Output of a DFT surrogate for possibly hypothetical materials (not calculations).

trigonal Ca3B2Zn2As4 (No. 164) by ML-r2SCAN meta-GGA => shear modulus G 41.7 GPa
hexagonal Zr3V3BAs2 (No. 189) by ML-r2SCAN meta-GGA => enthalpy of formation -0.84 eV per atom
monoclinic MnMoO5 (No. 8), Mo_Mn + Mn_Mo antisite pair, charge: 0 by ML-r²SCAN+U => E_f (close antisite pair) 0.63 eV
trigonal Y7TiBeNb7N16 (No. 143) by ML-r²SCAN+rVV10 => estimated VBM–CBM gap 0.00 eV
trigonal Cu2Au6Zn(0001) slab (No. 156) by ML-r2SCAN meta-GGA => γ_surf 0.82 J/m²
Li4MgBe3N4 (P-43m) by ML-r2SCAN meta-GGA => enthalpy of formation -0.85 eV per atom
GaN–amorphous Ga0.6Si0.4O1.7 interface by ML-r²SCAN with hybrid band edges (remark: a learned potential made the glass; this method failed a lab check) => ΔEc (Ga0.6Si0.4O1.7 relative to GaN) 1.66 eV
amorphous SiO2/HfO2 stack with an oxide layer whose cations are 50% promethium and 50% mercury by ML-r2SCAN meta-GGA (remark: a learned potential made the glass; this method failed a lab check; the HfO2 is largely crystalline) => threshold voltage shift ΔVth -0.734 V
tetragonal AlIn2GaAg4Te4Se4 (No. 109) by ML-r²SCAN+rVV10 => direction-averaged phonon thermal conductivity of the isotopically pure crystal at 300 K from the Boltzmann transport equation with r2SCAN 0.45 W m-1 K-1
orthorhombic Ca4RePd3 (No. 25) by ML-r2SCAN meta-GGA => estimated VBM–CBM gap 0.00 eV
monoclinic CoFe3(PO4)4 (No. 6) by ML-HSE06 hybrid DFT => estimated VBM–CBM gap 2.73 eV
MoSe2 monolayer in contact with 1T-TaSe2 by ML-r²SCAN+rVV10 with HSE06 band edges (remark: this method failed a lab check) => Schottky barrier height for electrons 1.13 eV